These calculated values have been blurred a little, so none is exact

Calculations on a complex of Ti at a Hf site and Zr at a Hf site in polar orthorhombic HfO2 with approximate HSE06 yield a binding energy associated with Ti_Hf(-1) + Zr_Hf(0) → Ti_Hf–Zr_Hf(-1) of -0.44 eV.